Estimates from a network trained on simulations (not first-principles results)

Os(0001)/rutile-type RuO2(101) stack | ML-r2SCAN+rVV10 (remark: this method failed a lab check) | work of separation 2.97 J/m²
Be(0001)/MnP-type NiSi(111) stack | ML-r2SCAN+rVV10 (remark: this method failed a lab check) | work of separation 2.82 J/m²
Al(111)/Ti-terminated tetragonal perovskite-type PbTiO3(100) stack | ML-r2SCAN+rVV10 (remark: this method failed a lab check) | work of separation 1.27 J/m²
Rh(001) on PtSi(011) (MnP structure) | ML-r2SCAN+rVV10 (remark: this method failed a lab check) | work of separation 4.19 J/m²
Ru(0001) on Li2O(111) (antifluorite structure) | ML-r2SCAN+rVV10 (remark: this method failed a lab check) | work of separation 0.68 J/m²
Na(110) on Ta2O5(110) (B-type pentoxide structure) | ML-r2SCAN+rVV10 (remark: this method failed a lab check) | work of separation 1.17 J/m²
Bi(0001)/orthorhombic perovskite-type YAlO3(100) stack | ML-r2SCAN+rVV10 (remark: this method failed a lab check) | work of separation 0.42 J/m²
CuZn(110) on HfGeO4(001) (scheelite structure) | ML-r2SCAN+rVV10 (remark: this method failed a lab check) | work of separation 0.70 J/m²
Pd(111)/Al-terminated γ-LiAlO2-type LiAlO2(101) stack | ML-r2SCAN+rVV10 (remark: this method failed a lab check) | work of separation 1.45 J/m²
Re(0001)/MoSi-terminated A15-type Mo3Si(001) stack | ML-r2SCAN+rVV10 (remark: this method failed a lab check) | work of separation 4.65 J/m²
TiAl(101) on MoB(112) (α-MoB structure) | ML-r2SCAN+rVV10 (remark: this method failed a lab check) | work of separation 4.13 J/m²
TiN(001)/Nb-terminated 211 MAX-type Nb2AlC(0001) stack | ML-r2SCAN+rVV10 (remark: this method failed a lab check) | work of separation 2.98 J/m²
Li(110)/Pt-terminated delafossite-type PtCoO2(0001) stack | ML-r2SCAN+rVV10 (remark: this method failed a lab check) | work of separation 4.42 J/m²
NiAl(110) on MoN(10−11) (δ-MoN structure) | ML-r2SCAN+rVV10 (remark: this method failed a lab check) | work of separation 3.02 J/m²
Bi(0001) on W2C(101) (ζ-Fe2N structure) | ML-r2SCAN+rVV10 (remark: this method failed a lab check) | work of separation 1.67 J/m²
Cu(001) on Si-ended Mo5Si3(110) (W5Si3 structure) | ML-r2SCAN+rVV10 (remark: this method failed a lab check) | work of separation 3.11 J/m²
Hf(0001) on KCl(110) (rock salt structure) | ML-r2SCAN+rVV10 (remark: this method failed a lab check) | work of separation 0.60 J/m²
Ni(111)/B-terminated rhenium diboride-type ReB2(0001) stack | ML-r2SCAN+rVV10 (remark: this method failed a lab check) | work of separation 3.79 J/m²
Zn(0001) on ReB2(10−10) (rhenium diboride structure) | ML-r2SCAN+rVV10 (remark: this method failed a lab check) | work of separation 2.76 J/m²
Os(0001)/Al-terminated 211 MAX-type Ti2AlC(0001) stack | ML-r2SCAN+rVV10 (remark: this method failed a lab check) | work of separation 4.66 J/m²
RuAl(110)/CrB-type VB(101) stack | ML-r2SCAN+rVV10 (remark: this method failed a lab check) | work of separation 4.45 J/m²
Cu3Au(111)/rock salt-type TiN(001) stack | ML-r2SCAN+rVV10 (remark: this method failed a lab check) | work of separation 1.81 J/m²
Pb(111)/Ta-terminated TaN(10−12) (tungsten carbide type) stack | ML-r2SCAN+rVV10 (remark: this method failed a lab check) | work of separation 2.36 J/m²
Y(0001)/zircon-type HfSiO4(101) stack | ML-r2SCAN+rVV10 (remark: this method failed a lab check) | work of separation 2.00 J/m²